Formula	Symmetry	Method	Refractive index at a wavelength of 589 nm
BaY2H8	Immm	ML-r2SCAN shifted to the HSE06 gap	2.50
Cs2NaGa2H10	P1	ML-r2SCAN shifted to the HSE06 gap	1.70
CH6Cl5RbO3	C2/c	ML-r2SCAN+rVV10 shifted to the HSE06 gap	1.64
Bi2Po2O	Pca21	ML-r2SCAN+rVV10 shifted to the HSE06 gap	4.92
Y4As2Te2S	I-42m	ML-r2SCAN shifted to the HSE06 gap	3.59
Ti4Ga2CuGeO12	P-1	ML-r2SCAN shifted to the HSE06 gap	2.35
SnTe2	C2/c	ML-r2SCAN shifted to the HSE06 gap	3.71
Na9ScSn4S12	C2	ML-r2SCAN shifted to the HSE06 gap	2.37
GdOCl	Pmmn	ML-r2SCAN+rVV10 shifted to the HSE06 gap	1.87
Na2NiGaF7	Pnma	ML-r2SCAN+U shifted to the HSE06 gap	1.44
K2Ac3LaTc2O12	P21/c	ML-r2SCAN shifted to the HSE06 gap	2.16
C14H16SrN2O12	P-1	ML-r2SCAN+rVV10 shifted to the HSE06 gap	1.76
Sr3As3N7	P222	ML-r2SCAN shifted to the HSE06 gap	2.16
Sr5Sb4	Cmce	ML-r2SCAN+rVV10 shifted to the HSE06 gap	3.80
CsUTaS6	P312	ML-r2SCAN+rVV10 shifted to the HSE06 gap	2.99
C24H24N2O2	P-1	ML-r2SCAN+rVV10 shifted to the HSE06 gap	1.92
TlCaInCl6	P-31c	ML-r2SCAN+rVV10 shifted to the HSE06 gap	1.82
Ca2GeO4	R3	ML-r2SCAN shifted to the HSE06 gap	1.73
Sr2CdAs2	P-1	ML-r2SCAN+rVV10 shifted to the HSE06 gap	3.67
HfZrBr3Cl3	P1	an ML model of an independent-particle absorption spectrum (r2SCAN+rVV10, shifted to HSE06's gap)	2.10
SrZn(SiO3)F2	P63/m	ML-r2SCAN shifted to the HSE06 gap	1.62
NiIF	P4/nmm	ML-r2SCAN+rVV10 shifted to the HSE06 gap	2.30
La3Ga5HfO14	P321	ML-r2SCAN shifted to the HSE06 gap	1.93
Cs3PtO4	I4/mmm	ML-r2SCAN shifted to the HSE06 gap	2.38